compound & functional & unrelaxed separation energy per unit area [J/m2] \\
\hline
monolayer SnSe on NiSi2(111) & ML-r2SCAN+rVV10 & 0.98 \\
Re (0001) contact to 1L-SnO & ML-r2SCAN+rVV10 & 1.65 \\